Estimates, from a fitted model

Columns: ML-estimated high-frequency dielectric constant; ML-estimated characteristic Debye temperature [K]; ML-estimated bandgap [eV]; ML-estimated total thermal conductivity [W/(m K)]
MgPtF6: 2.51 324 3.69 3.49
BrO4Y3 [Cmcm, orthorhombic]: 3.66 383 5.76 4.59
As4Fe2Ge2O: 19.8 317 0.43 2.56
Ca2N3Sb: 5.6 449 2.28 6.6
S5Sc2SnZn: 7.7 319 1.65 1.59
EuBr3: 4.34 149 2.45 1.14
Al0.85In0.15N: 4.44 769 4.56 15.2
Cl10Cu4Na4O [C2/c, monoclinic]: 3.01 210 2.27 0.97
YbF2.95Cl0.05: 2.44 359 5.07 2.34
BaBr4: 3.82 129 2.76 0.494
Br3Rh: 6.1 164 1.50 1.96
Al0.64In0.13Rh0.184Ga0.046N: 6.0 650 2.72 9.2
As2BaMg2: 7.8 318 1.55 4.95
Cl9Cs5Hg2: 2.70 95.3 4.13 0.478
AlAsS4: 4.97 244 2.74 2.80
AgNbSiO5: 4.23 403 3.38 1.55
Ge2SSb2Te4: 32.2 189 0.65 0.497
Cs2Te3Zr: 5.4 120 1.36 0.67
Lu0.94Yb0.06F3: 2.37 351 9.05 3.17
Hg4Mo2O17Ta2Ti2: 5.3 303 2.56 1.22
Cl3In: 3.16 166 5.10 1.69
Fe12Mg2O22Sr2: 4.83 502 1.98 4.84
Pb0.71Sn0.29Se: 26.3 178 0.08 1.35
Ba2Br2CuO2: 4.42 219 2.02 2.49
ScI3 [R-3]: 4.86 136 2.68 1.23
Al2FeS4 [Fd-3m, cubic]: 6.2 413 1.96 2.48
NNaSZr [Pnma, orthorhombic]: 6.2 443 2.58 5.1
Mg0.25Be0.75Se: 5.2 379 4.07 12.3
Cs4Ag3Sn2Br15: 3.57 129 2.29 0.308